Estimates, from a fitted model

Columns: ML-estimated θ_D [K]; ML-estimated mean atomic volume [Å³]; ML-estimated highest Γ-point phonon frequency [cm-1]
LaCaNiO4 is 430 12.43 650
Ba2SmBi2Se2O4 is 220 22.0 500
CeNi2Ga8 (Pbam) is 300 16.79 280
YPd2In is 240 19.04 180
Li3Ca2SbO6 is 550 10.91 670
Ge0.85Hf0.15 (#229) is 330 18.50 260
InCu5 is 290 13.28 250
Ca0.9Ba0.1Ni2Ge2 is 310 17.03 250